Neural-network predictions for known or invented materials (not calculations):

Within ML-r²SCAN, Hf3NiRhAuIn3 (#174) is found to have a mean atomic volume of 18.8 Å3/atom.
Ba3Cu2Sc2O5Se2 (#139) was studied in ML-r²SCAN, where its mean atomic volume equals 17.4 Å3/atom.
Sc2ZrGe3 (#62) was studied in ML-r²SCAN, where its mean atomic volume equals 19.2 Å3/atom.
Within ML-r²SCAN, La15TiO24 (#5) is found to have a mean atomic volume of 17.4 Å3/atom.
RuSe2 (P21/c) was studied in ML-r²SCAN, where its mean atomic volume equals 18.3 Å3/atom.
AgSn2InPo4 (#121) was studied in ML-r²SCAN, where its mean atomic volume equals 38.7 Å3/atom.
Within ML-GGA-PBEsol, SnB2C2 (#17) is found to have a mean atomic volume of 12.3 Å3/atom.
Within ML-r²SCAN0, Ba2Mg(BO3)2 (#12) is found to have a mean atomic volume of 12.7 Å3/atom.